# Predictions of a model fitted to DFT for known or invented materials (not simulated directly)

## La$_{2}$NbAu$_{3}$Be$_{12}$ [P6/mmm]
ML-r2SCAN results
atomisation energy per atom: 4.11 eV/atom

## C$_{14}$H$_{7}$N$_{4}$O$_{12}$Na [P$\bar{1}$]
ML-r2SCAN+rVV10 results
valence-band separation E$_{v1}$ − E$_{v2}$: 0.019 eV

## K$_{3}$TiO$_{3}$(NH$_{2}$) [P$\bar{1}$]
ML-r2SCAN + SOC results
r2SCAN+SOC band gap: 4.28 eV

## Cu3ZnFe4O12 [I4/mmm]
ML-r2SCAN+U results
single-crystal elastic constant C11: 323 GPa

## Ca$_{2}$InAu$_{3}$Zn$_{4}$ [P$\bar{4}$m2]
ML-r2SCAN results
resistivity–mean free path product along the best axis: 10.0 ×10⁻¹⁶ Ω m²

## CsNa2PtAuS4 [P21/c]
ML-r2SCAN+rVV10 results
net spin moment: 0.000 μB per atom

## LiTl$_{4}$Cu$_{7}$Ag$_{4}$Se$_{8}$ [P3$_{1}$]
ML-r2SCAN+rVV10 shifted to the HSE06 gap results
index of refraction n for 589 nm light: 3.95

## Sn$_{2}$AsSe$_{2}$ [R$\bar{3}$m]
ML-r2SCAN+rVV10 results
A$_{U}$: 2.12

## Ta5Ti3C4 [Pm], neutral C vacancy
ML-r2SCAN results
total magnetic moment change ΔM upon vacancy formation: 0.002 μ_B

## MgTe$_{2}$PbCl$_{2}$ [Fmmm]
ML-HSE06 results
estimated direct band gap with SOC: 0.93 eV

## Ca$_{6}$MgNi$_{2}$ [Immm]
ML-r2SCAN results
ε$_{2}$ at 1 eV excluding the intraband (Drude) term: 29.9

## ordered Ga$_{0.75}$Al$_{0.25}$Sb [P$\bar{4}$3m]
ML-r2SCAN+rVV10 results
vibrational free energy at 298 K: -30 meV/atom

## CaLaMg$_{10}$Sc$_{4}$Cu$_{2}$ [Immm]
ML-r2SCAN results
lowest of the three principal unscreened plasma energies: 2.37 eV

## Ni$_{4}$Cu$_{5}$ [I4/mmm]
ML-r2SCAN results
vibrational free energy at 298 K: -7 meV/atom

## Sr$_{2}$Pd$_{4}$PtNi$_{3}$ [P$\bar{4}$m2]
ML-r2SCAN results
reflectance (λ = 450 nm): 52.7 %

## Na$_{2}$BaNpF$_{8}$ [I$\bar{4}$m2]
ML-r2SCAN results
single-crystal elastic constant C11: 92 GPa

## Eu$_{3}$OsO$_{7}$ [Cmcm]
ML-r2SCAN+U results
maximum integrated spin magnetization within an atomic sphere: 6.20 μ_B

## Ba$_{3}$Ga$_{2}$Se$_{6}$ [C2/c]
ML-r2SCAN + SOC results
r2SCAN+SOC band gap: 2.46 eV

## La$_{2}$TaS$_{5}$ [P4mm]
ML-r2SCAN results
atomisation energy per atom: 5.77 eV/atom

## W$_{2}$Mn$_{3}$Ru [P6$_{3}$/mmc]
ML-r2SCAN results
single-crystal elastic constant C11: 366 GPa

## Ra$_{2}$Sr$_{2}$Zr$_{2}$MnMoS$_{12}$ [I4mm]
ML-r2SCAN+rVV10 shifted to the HSE06 gap results
refractive index at 589 nm for light polarized along c: 3.04

## AlV6C3S6 [C2/m]
ML-r2SCAN results
single-crystal elastic constant C44: 91.8 GPa

## SrCu$_{2}$InAs$_{4}$ [P2/m]
ML-r2SCAN results
resistivity–mean free path product (ρλ): 25.8 ×10⁻¹⁶ Ω m²

## Ca$_{2}$Ir$_{3}$Ga [R$\bar{3}$m]
ML-r2SCAN results
single-crystal elastic constant C12: 110 GPa